These calculated values have been blurred a little, so none is exact.

For a pair made of an O interstitial and Hf at the In position (O_i–Hf_In) in monoclinic InGaZnO4 (IGZO) (No. 10, ordered alloy), the metastable transition level above valence band (+1/0) expected from approximate HSE is 2.41 eV.
The approximate r²SCAN data give the metastable transition level above valence band (+1/0) for Si on Sc's site next to a vacancy of O in cubic Sc2O3 (Ia-3) as about 4.06 eV.
Checked the approximate HSE metastable transition level above valence band (0/-1) for a pair made of a Sc vacancy defect and F at the O position (v_Sc–F_O) in C-type scandia and got about 1.39 eV.
Modelling C on O's site next to C on O's site in HfO2 (Pca21) (remark: a level of C_O–C_O may be missing) with approximate HSE, one finds that the metastable transition level above valence band (-3/-4) is 4.47 eV.
According to approximate r²SCAN, the metastable transition level above valence band (0/-1) for a pair made of Lu at the Hf position and In at the Hf position (Lu_Hf–In_Hf) in baddeleyite-type hafnia (remark: the host may rearrange around In_Hf–Lu_Hf(0)) equals 1.1 eV.
Approximate r²SCAN metastable transition level above valence band (0/-1) for a pair made of an interstitial H atom and Be at the B position (H_i–Be_B) in cubic boron arsenide (No. 216): 1.2 eV.
The short answer is that the approximate r²SCAN metastable transition level above valence band (-2/-3) for Sc on Hf's site next to Sr on Hf's site in HfO2 (Pca21) is 0.36 eV.
[approximate HSE] The metastable transition level above valence band (+3/+2) for a pair made of an interstitial F atom and a C interstitial (F_i–C_i) in 4H-silicon carbide (No. 186) (remark: the host may rearrange around C_i–F_i(+3)) is about 1.02 eV.
System: C on O's site next to Sr on Zr's site in monoclinic ZrO2 (P21/c); functional: approximate HSE; metastable transition level above valence band (+3/+2): about 2.48 eV.
With exchange and correlation described by approximate HSE, the metastable transition level above valence band (-2/-3) for a pair made of Sr at the Hf position and Ga at the Hf position (Sr_Hf–Ga_Hf) in monoclinic ordered Hf0.5Zr0.5O2 (No. 7, ordered alloy) is about 1.40 eV.
Next is Zn on Y's site in cubic Y2O3 (Ia-3), where approximate r²SCAN puts the metastable transition level above valence band (-1/-2) at 4.8 eV.
[approximate HSE] The metastable transition level above valence band (0/-1) for a pair made of an O interstitial and an interstitial H atom (O_i–H_i) in monoclinic InGaZnO4 (IGZO) (No. 10, ordered alloy) is about 1.5 eV.
According to approximate HSE, the metastable transition level above valence band (+1/0) for a pair made of a Ga vacancy defect and Sn at the In position (v_Ga–Sn_In) in monoclinic InGaZnO4 (IGZO) (No. 10, ordered alloy) (remark: the host may rearrange around Sn_In–v_Ga(+1)) equals 1.62 eV.
Question: For a pair made of an O vacancy defect and Nb at the Sn position (v_O–Nb_Sn) in rutile tin dioxide (No. 136), what is the metastable transition level above valence band (+3/+2) in approximate r²SCAN? Answer: 1.14 eV.
Note on a pair made of F at the O position and C at the Al position (F_O–C_Al) in corundum (aluminum oxide) (remark: C_Al–F_O can rearrange into a lower defect): metastable transition level above valence band (-1/-2) with approximate HSE is about 5.49 eV.
Based on approximate r²SCAN, the metastable transition level above valence band (-1/-2) for a pair made of Sn at the Hf position and Ca at the Hf position (Sn_Hf–Ca_Hf) in monoclinic hafnia is estimated at about 0.32 eV.
For a pair made of Hf at the In position and C at the O position (Hf_In–C_O) in bixbyite indium(III) oxide (No. 206) (remark: the host may rearrange around C_O–Hf_In(+5); C_O–Hf_In(+5) may not be converged), the metastable transition level above valence band (+5/+4) expected from approximate r²SCAN is 1.1 eV.
